Surrogate-model predictions

crystal, symmetry, case, method, remark, result
wurtzite AlN, -, Sn_Al substitutional defect and K substituting for Al side by side, ML-predicted HSE06, -, binding energy (attraction positive) for K_Al(0) + Sn_Al(+1) → K_Al–Sn_Al(+1) 0.37 eV
low quartz (SiO2), -, Hf_Si-S_O pair, estimated HSE06, -, binding energy associated with Hf_Si(0) + S_O(+1) → Hf_Si–S_O(+1) 0.68 eV
β-Ga2O3, -, Ag on Ga's site next to Br on O's site, ML-predicted HSE06, -, binding energy associated with Ag_Ga(0) + Br_O(+1) → Ag_Ga–Br_O(+1) 0.74 eV
bixbyite In2O3, -, Sr_In-Zn_In complex, surrogate HSE06, shallow levels aren't counted, location of ε(0/-1) above the valence band edge 1.26 eV
Al2O3, R-3c, "Pd migration by the interstitial mechanism, corundum, charge +4", surrogate r2SCAN, -, migration barrier 4.08 eV
SnO2, P42/mnm, "interstitial N atoms in the +2 charge state, rutile", estimated r2SCAN, -, migration energy 1.07 eV
HfO2, Pca21, single P atom replacing Hf and an interstitial Be atom side by side, estimated HSE06, shallow levels aren't counted, charge transition level (+3/+1) below the conduction band minimum 2.47 eV
cubic Sc2O3, Ia-3, In on Sc's site next to interstitial H, estimated HSE06, -, binding energy for all-neutral constituents 0.23 eV
silicon, -, first-neighbour pair formed by one Li atom in an interstitial position and the Li_i defect, ML-HSE06, -, charge-conserving binding energy for Li_i(+1) + Li_i(+1) → Li_i–Li_i(+2) -0.39 eV
ZrO2, P42/nmc, "interstitial cobalt diffusion, tetragonal, charge 0", ML-predicted HSE06, -, migration enthalpy 1.46 eV
4H-SiC, -, Ca on C's site next to a vacancy of Si, estimated HSE06, shallow levels aren't counted, thermodynamic +2/+1 level above the valence band 0.76 eV
wurtzite GaN, -, Se interstitial in charge state -2, surrogate r2SCAN, -, migration barrier 1.44 eV
ZnO, P63mc, "interstitial Ar atoms in the 0 charge state, wurtzite", ML-predicted HSE06, -, migration energy 0.69 eV
WSe2, P63/mmc, "diffusing Fe interstitials in charge state +3, bulk 2H", ML-predicted HSE06, -, rate-limiting migration barrier 1.08 eV
2H-MoS2, -, silicon substituting for molybdenum paired with interstitial fluorine, ML-predicted HSE06, shallow levels aren't counted, E(-1/-2) − E_VBM 0.89 eV
C, Fd-3m, Li atom occupying a C site next to interstitial N, ML-estimated HSE06, -, charge-neutral pair binding energy 5.13 eV
tetragonal SnO, -, complex of the Ag_Sn substitutional defect and K at a site normally held by Sn at nearest-neighbour separation, ML-HSE06, shallow levels aren't counted, position of the 0/-1 level above the VBM 0.34 eV
diamond-cubic Ge, -, complex of one C atom in an interstitial position and Mn at an interstitial site at nearest-neighbour separation, ML-predicted HSE06, -, complex binding energy with E_F at the valence band's top 1.31 eV
TiO2, I41/amd, "interstitial In diffusion, anatase, charge +1", estimated r2SCAN, -, migration enthalpy 0.92 eV
zinc-blende ZnTe, -, 0 state of Hf_i, ML-predicted HSE06, -, hopping barrier for long-range diffusion 1.42 eV
ZB GaAs, -, interstitial Cl next to interstitial Li, surrogate HSE06, -, Fermi-level-dependent binding energy at mid-gap 0.55 eV
zinc-blende GaSb, -, Be_Ga-Sc_Ga pair, ML-estimated HSE06, -, pair binding energy at total charge -1 0.04 eV
NiSi, Pnma, "K hopping via vacancies, orthorhombic, on Ni's site, paired with a vacancy of Ni", surrogate r2SCAN, -, diffusion barrier 2.69 eV
BN, F-43m, "substitutional Y on the B sublattice diffusing with a B vacancy in charge state -3, zinc-blende", ML-r2SCAN, -, kinetic barrier to long-range diffusion 3.79 eV